Approximate values from a learned model:

Formula  Symmetry  Functional  Result
Rb₂TeF₆  P2₁/c, #14  ML-r2SCAN and r2SCAN+rVV10  high-frequency relative permittivity 2.19
NaSiAlO₄  I4̄, #82  ML-DFT (r2SCAN)  high-frequency dielectric constant ε_∞ (r2SCAN) 2.29
RuGe  P4₂/m, #84  ML-r2SCAN0  high-frequency relative permittivity 21.6
MgFe₃O(PO₄)₃  P2₁/m, #11  ML-hybrid DFT (HSE06)  high-frequency relative permittivity 3.33
La3Ga2N5  P21/c  ML-DFT (r2SCAN)  high-frequency dielectric constant ε_∞ (r2SCAN) 7.54
Li₂MgZr₂N₄  Ima2, #46  ML-DFT (r2SCAN)  high-frequency dielectric constant ε_∞ (r2SCAN) 7.38
Cu₂SO₄  C2/c, #15  ML-DFT (r2SCAN)  high-frequency relative permittivity 3.46
CsAlAtF₅  R3̄c, #167  ML-hybrid DFT (HSE06)  high-frequency relative permittivity 2.32
BaScAgSe₃  Cmcm, #63  ML-hybrid DFT (HSE06)  high-frequency relative permittivity 7.11
LaYO₃  R3̄c, #167  ML-hybrid DFT (HSE06)  high-frequency relative permittivity 3.94
BaIn2Se4  P4/nbm  ML-r2SCAN and r2SCAN+rVV10  high-frequency relative permittivity 5.79
CuSiS3  P21/c  ML-DFT (r2SCAN)  high-frequency dielectric constant ε_∞ (r2SCAN) 6.75
LiGaO2  Pna21  ML-DFT (r2SCAN)  high-frequency relative permittivity 3.12
Bi₂Sb₂TeSO₁₀  C2/c, #15  ML-HSE06, on the structure from r2SCAN+rVV10  high-frequency dielectric constant (HSE06) 4.72
Li₃Al(BO₃)₂  P1̄, #2  ML-hybrid DFT (HSE06)  high-frequency relative permittivity 2.45
Ca₈Ti₇H₄O₂₀  P1, #1  ML-r2SCAN+U and HSE06  high-frequency relative permittivity 4.38
CsNaAl2Br4F4  Pmn21  ML-r2SCAN and r2SCAN+rVV10  high-frequency relative permittivity 2.43
ThPa₂O₇  R3̄m, #166  ML-PBE0  high-frequency relative permittivity 4.79
Ca4Ti3O10  I4/mmm  ML-hybrid DFT (HSE06)  high-frequency relative permittivity 4.64
FeTh₂Se₅  Cc, #9  ML-hybrid DFT (HSE06)  high-frequency relative permittivity 9.0
KYPd₆Se₈  P2₁/m, #11  ML-hybrid DFT (HSE06)  high-frequency relative permittivity 10.5
C₁₁H₁₇NO₅  P2₁, #4  ML-hybrid DFT (HSE06)  high-frequency relative permittivity 2.43
Mg₂Cu₃O₄Cl₂  I4₁/amd, #141  ML-PBEsol+U  high-frequency relative permittivity 4.48
Mn₃Zn₂HgMo₉O₂₄  P1̄, #2  ML-r2SCAN+U and HSE06  high-frequency relative permittivity 5.61